Estimates, from a fitted model

# ML-estimated lattice thermal conductivity [W/mK]; ML-estimated coefficient of thermal conductivity [W/(m K)]; ML-estimated volume modulus [GPa]; ML-estimated melting point [kelvins]; ML-estimated volume per atom V₀ [Å³]
InAuTm 3.55 17 99 1467 22
Fe₀.₅₅Ga₀.₄₅MoF₆ 3.22 1.9 33.1 876 13.2
KBaP (P-62m) 1.20 1.1 28.5 1266 33